Machine-learning estimates for known or invented materials (not first-principles results).

ML-r2SCAN predicts that Ti4Rh5Ga [P4/mmm] has a bare plasma frequency ωpl of 4.2 eV.

ML-r2SCAN+rVV10 with HSE06 band edges predicts that Ti(0001) deposited on CaO(110) has an n-type SBH of 1.1 eV.

ML-r2SCAN gives amorphous Sr69Si25Al6 oxide (remark: a learned potential made the glass) an estimated bandgap with tail states of 3.6 eV.

ML-r2SCAN predicts that a (100)-oriented surface of CaLa2Rh2 [P4/mbm, No. 127] has a work function of 2.6 eV.

ML-r2SCAN+rVV10 gives the ZrSiS/GaSe monolayer junction a work of separation without relaxation of 0.3 J/m^2.

ML-r2SCAN gives LiHgAsO4 [I-4, No. 82] (at 300 K) a lattice thermal conductivity κ_pure of isotopically pure material of 2.1 W/m·K.

ML-r2SCAN predicts that crystalline NiCoN2 on top of amorphous HfO2, with 7 interfacial O atoms per nm² (remark: a learned potential made the glass; this method failed a lab check) has a gate electrode EWF of 5.4 eV.

ML-HSE06 predicts that As replacing Se (As(Se)) in Nb2Pd3Se8 [Pbam, No. 55] (remark: further charges may be stable) has an ε(1−/0) − Ev of 0.4 eV.

ML-r2SCAN+rVV10 predicts that P63/mmc Pm(0001) on R-3m RbLaO2(0001) (remark: this method failed a lab check) has a work of separation (WoS) of 0.2 J/m^2.

ML-r2SCAN+rVV10 predicts that Ba3(BO3)Br3 [P-1] has an estimated energy gap of 4.7 eV.

ML-r2SCAN+rVV10 gives ordered Cd0.5Zn0.5Sb2 [P21/c, No. 14] (at 300 K) a lattice thermal conductivity κ_pure of isotopically pure material of 4 W/m·K.

ML-r2SCAN gives La3InS6 [Cmc21, No. 36] (at 300 K) a lattice thermal conductivity κ_pure of isotopically pure material of 2.6 W/m·K.

ML-r2SCAN with HSE06 band edges gives a ZrRu/AlSb(110) Schottky junction (remark: this method failed a lab check) an n-type SBH of 0.9 eV.

an ML model of a learned potential gives a-SiSbSeS (atomic ratio Si:Sb:Se:S = 15:5:67:13) a ρ of 3.5 g/cm3.

ML-r2SCAN with HSE06 band edges gives a NiSb2/Cd2SeTe(110) Schottky junction (remark: this method failed a lab check) an n-type SBH of 0.2 eV.

ML-r2SCAN predicts that La7RuBr12 [R-3] has an electronic dielectric permittivity εel (r2SCAN meta-GGA) of 7.7.

ML-r2SCAN+rVV10 gives Rb6IBr5 [C2/m, No. 12] (remark: without LO-TO splitting) a highest phonon wavenumber at q = 0 (without LO–TO splitting) of 122 cm⁻¹.

an ML model of an optimally tuned hybrid with spin-orbit coupling predicts that C8H16CuN4O2 [P-3m1, No. 164] has an estimated energy gap of 5.5 eV.

ML-r2SCAN predicts that Mg4Ag5Ga2 [Immm] has an estimated energy gap of 0.0 eV.

ML-r2SCAN with HSE06's shift gives a-Ge–Ba–Si–O (14.9 at.% Ge, 11.5 at.% Ba, 10.8 at.% Si and 62.8 at.% O) (remark: a learned potential made the glass; this method failed a lab check) an estimated Tauc gap energy ET of 5.1 eV.

ML-r2SCAN+rVV10 with HSE06 band edges gives cubic PbS(100)/tetragonal MgSiAs2(001) a VBO (film relative to the substrate) of 0.4 eV.

ML-r2SCAN+rVV10 gives a-Si–Ca–O (30.1 at.% Si, 4.9 at.% Ca and 65 at.% O) (remark: a learned potential made the glass) a Young's modulus of 66 GPa.

ML-r2SCAN gives Y2Sc6NiRu2Au4 [P-6m2, No. 187] an estimated energy gap of 0.0 eV.

ML-r2SCAN+rVV10 with HSE06 band edges gives Re(0001) deposited on LiNbO3(11−20) an n-type SBH of 1.1 eV.

ML-r2SCAN predicts that a-Al–Si–Ta–O–N (20.6 at.% Al, 14.6 at.% Si, 4.4 at.% Ta, 39.3 at.% O and 21.2 at.% N) (remark: a learned potential made the glass) has an estimated bandgap with tail states of 2.9 eV.

ML-r2SCAN predicts that U4Os7Pd6 [I4/mmm, No. 139] has an incompressibility of 215 GPa.

ML-r2SCAN gives a (10-11)-oriented surface of YRu2SiO [P-31m, No. 162] a work function of 4.0 eV.

ML-r2SCAN+rVV10 gives bilayer ZrBr2 (remark: this method failed a lab check) a reversible work of separation per unit interface area of 0.25 J/m^2.

ML-r2SCAN predicts that a (11-1)-oriented surface of Zn2Fe4Cu9As3O18 [C2/c, No. 15] (from the bulk band edges) has a VBM depth below vacuum of 4.7 eV.

ML-r2SCAN gives CaLiSbSe3 [P21/m] an average electron effective mass of 0.3 m_0.

ML-r2SCAN predicts that a (103)-oriented surface of ZnGaAlS4 [I-4, No. 82] has a VBM depth below vacuum of 6.4 eV.

ML-r2SCAN gives a (112)-oriented surface of Na2TbAu2Te4 [C2/m, No. 12] a work function of 4.7 eV.